Machine-learning estimates, not calculations

[estimated hybrid DFT (HSE06)] 2H-tungsten diselenide, Ca atom occupying a W lattice site complexed with a Mg atom occupying a W lattice site (CaW–MgW) (remark: shallow levels aren't counted): E(-/2-) - E_VBM = 0.88 eV
[ML-estimated hybrid DFT (HSE06)] AlN (aluminum nitride), Sn atom occupying an Al lattice site complexed with a Zr atom occupying an Al lattice site (SnAl–ZrAl) (remark: shallow levels aren't counted): E(-/2-) - E_VBM = 5.36 eV